Rough figures, taken from calculations and perturbed at random

crystal & symmetry & case & functional & remark & result \\
\hline
beta-Si$_3$N$_4$ & - & silicon-on-nitrogen antisite adjacent to a hydrogen interstitial defect (Si$_{N}$–H$_{i}$) & approximate HSE & - & (0/2-) thermodynamic transition level above the valence band edge 3.87 eV \\
monoclinic HfO$_2$ & P2$_1$/c, no. 14 & lutetium replacing hafnium adjacent to nitrogen replacing oxygen (LuHf–NO) & approximate HSE & the host may rearrange around Lu_Hf–N_O(+4); the host may rearrange around Lu_Hf–N_O(+3) & (4+/3+) thermodynamic transition level above the valence band edge 0.35 eV \\
alpha-quartz SiO$_2$ & P3$_2$21, no. 154 & carbon replacing oxygen adjacent to tin replacing silicon (CO–SnSi) & approximate HSE & C_O–Sn_Si(-2) has rearranged away from the named sites & (-/2-) thermodynamic transition level above the valence band edge 5.43 eV \\
diamond-cubic Ge & - & gallium at a substitutional site adjacent to gallium at a substitutional site (GaGe–GaGe) & approximate HSE & Ga_Ge–Ga_Ge(-1) may not be converged & (-/2-) thermodynamic transition level above the valence band edge 0.47 eV \\
alpha-GaN & - & sulfur replacing nitrogen adjacent to a fluorine interstitial defect (S$_{N}$–F$_{i}$) & approximate HSE & the host may rearrange around S_N–F_i(+2) & (2+/0) thermodynamic transition level above the valence band edge 0.3 eV \\
zinc-blende GaAs & F-43m, no. 216 & arsenic-on-gallium antisite adjacent to oxygen replacing arsenic (AsGa–OAs) & approximate HSE & - & (+/-) thermodynamic transition level above the valence band edge 1.56 eV \\
monoclinic HfZrO$_4$ (hafnium zirconium oxide) & Pc, no. 7 & lanthanum replacing zirconium adjacent to tantalum replacing hafnium (LaZr–TaHf), ordered arrangement of the alloy atoms & approximate HSE & - & (0/-) thermodynamic transition level above the valence band edge 5.01 eV \\
theta-Al$_2$O$_3$ & - & gallium replacing aluminum adjacent to a vacant oxygen site (GaAl–VO) & approximate HSE & Ga_Al–v_O(+2) has rearranged away from the named sites & (2+/0) thermodynamic transition level above the valence band edge 2.97 eV \\
c-BN & - & vacant nitrogen site adjacent to a hydrogen interstitial defect (Va$_{N}$–H$_{i}$) & approximate HSE & v_N–H_i(-1) can rearrange into a lower defect; v_N–H_i can rearrange into a lower defect & (0/-) thermodynamic transition level above the valence band edge 5.59 eV \\
cubic Y2O3 & Ia-3 & N on O's site next to a vacancy of Y & approximate HSE & - & (+/0) thermodynamic transition level above the valence band edge 2.48 eV \\
4H-SiC & P63mc & B on Si's site next to interstitial C & approximate HSE & - & (+/0) thermodynamic transition level above the valence band edge 1.82 eV \\
diamond cubic Si & - & boron at a substitutional site adjacent to selenium at a substitutional site (BSi–SeSi) & approximate HSE & at or just beyond a band edge in HSE06 & (0/-) thermodynamic transition level above the valence band edge 1.49 eV \\